Estimated by a model fitted to DFT

* Si, As_Si-Ge_Si complex: estimated hybrid DFT (HSE06) E_b (isolated defects minus complex) for As_Si^{•} + Ge_Si^{×} -> (As_Si–Ge_Si)^{•} -0.01 eV
* monoclinic HfO2 (P21/c), Be on Hf's site next to interstitial Co: surrogate hybrid DFT (HSE06) E_b (isolated defects minus complex) for Fermi energy at the conduction band edge 0.78 eV
* 4H-SiC, Ti_Si-Fe_i complex: surrogate hybrid DFT (HSE06) E_b (isolated defects minus complex) for Ti_Si′ + Fe_i^{×} -> (Ti_Si–Fe_i)′ 0.79 eV